## Bi2ClO4Tb (#189), H at an interstitial site (H_i)
ML-HSE06 results
remark: further charges may be stable; 4f levels left out
(1+/0) defect level above the top of the valence band: 2.6 eV

## potassium sulfide K5S7 (#12), (0 0 1)-oriented surface
ML-RPBE results
E_ads(H) from RPBE: 0.2 eV

## Fm-3m CaS(100) on F-43m CdSe(110)
ML-r2SCAN+rVV10 results
remark: this method failed a lab check
ideal work of separation (W_sep): 0.4 J m⁻²

## C2/c Lu2SiO5(20-1) on Fm-3m HfO2(110), fit 2
ML-r2SCAN+rVV10 results
remark: this method failed a lab check
ideal work of separation (W_sep): 2.0 J m⁻²

## B2InO6Y (#148), vacant B site (Va_B)
ML-DD-RSH-CAM results
remark: further charges may be stable
(0/1-) defect level above the top of the valence band: 4.2 eV

## Li2Mg4NbO12Si (#2)
ML-r2SCAN+U results
E_form: -2.6 eV/atom

## TlPb (R-3m)
ML-r2SCAN results
E_form: 0.0 eV/atom

## Sc2SeTe (#160)
ML-r2SCAN+rVV10 results
E_form: -1.6 eV/atom

## 1L MoSi2N4/zinc(0001)
ML-r2SCAN+rVV10 with HSE06 band edges results
remark: this method failed a lab check
n-type barrier height: 0.3 eV

## LiS2Sb (#2), Sb-on-S antisite (Sb_S), at the defect's most favorable μ limit
ML-r2SCAN+rVV10 with HSE06 band edges results
remark: further charges may be stable
defect formation energy with EF halfway between the VBM and CBM: 1.3 eV

## silver mercury gallium telluride AgHg2GaTe4 (#8)
ML-evGW0 results
predicted energy band gap: 0.3 eV

## SiGe (96.875% Ge)/Al0.9375Ga0.0625As0.0625P0.9375 heterojunction on Ge(110)
ML-HSE06 with spin–orbit coupling results
remark: this method failed a lab check
barrier height for electrons going from Si0.03125Ge0.96875 to Al0.9375Ga0.0625As0.0625P0.9375: -0.2 eV

## Ga-Ni-Ag-Pt compound Ga4Ni5AgPt (#194)
ML-r2SCAN results
E_form: -0.3 eV/atom

## tin gallium oxide Sn4Ga5O18 (#15)
ML-r2SCAN results
bulk elastic modulus: 155 GPa

## β-Al0.75In0.5Ga0.75O3/β-(Al0.375Ga0.625)2O3 heterojunction on β-Al0.25In0.25Ga1.5O3(−201)
an ML model of a dielectric-dependent hybrid with spin–orbit coupling results
remark: this method failed a lab check
barrier height for electrons going from β-Al0.75In0.5Ga0.75O3 to β-Al0.75Ga1.25O3: 0.3 eV

## sodium strontium phosphide NaSrP (#62), Sr-on-Na antisite (Sr_Na), at the defect's most favorable μ limit
ML-r2SCAN+rVV10 with HSE06 band edges results
remark: further charges may be stable
defect formation energy with EF halfway between the VBM and CBM: 0.2 eV